Machine-learned estimates follow: all values approximate what the named method would give, and none is a calculation or measurement. Some random noise has been added.

Next is the complex formed by W replacing Al and a Mo interstitial defect (W_Al–Mo_i) in alpha-Al2O3, where ML-estimated HSE puts the binding energy (positive if they attract) (between neutral defects) at 3.24 eV.
The value we adopt for the ML-estimated HSE complex binding energy (isolated defects minus complex) for neutral pair from neutral constituents of Sn on Hf's site next to Y on Hf's site in monoclinic HfO2 (P21/c) is 0.59 eV.
For a system consisting of the Mo(Ce)-Hᵢ complex in fluorite cerium(IV) oxide, the ML-estimated HSE E_bind (neutral pair from neutral constituents, energy released on pairing) is about 1.3 eV.
For a Ba–Na defect pair (Ba_Al–Na_Al) in rhombohedral lanthanum aluminate (R-3c, rhombohedral), the ML-estimated HSE binding energy of the complex (positive if bound) for neutral pair from neutral constituents is 0.1 eV.
For interstitial Cr next to interstitial Pt in 2H-WSe2 (P63/mmc), the ML-estimated HSE complex binding energy for neutral defects (energy released on pairing) is 0.96 eV.
Within ML-estimated HSE, the association energy (neutral pair from neutral constituents, positive means attraction) for a manganese–cadmium defect pair (Mn_Sr–Cd_Sr) in tetragonal SrTiO3 (I4/mcm, No. 140) comes to 0.94 eV.
The binding energy of the complex (isolated defects minus complex) for neutral pair from neutral constituents for an aluminum substitutional on germanium adjacent to vanadium at an interstitial site in quartz-type germanium dioxide, according to ML-estimated HSE, is 5.2 eV.
The ML-estimated HSE result for the binding energy of the complex (positive means attraction) for neutral defects of a Na–W defect pair (Na_i–W_i) in cubic ZnSe is 0.5 eV.
